Surrogate-model predictions

| crystal | symmetry | case | theory | remark | (-/2-) thermodynamic transition level below the conduction band edge [eV] |
|---|---|---|---|---|---|
| monoclinic HfO2 | P21/c | Lu on Hf's site next to Re on Hf's site | estimated HSE | shallow levels aren't counted | 0.63 |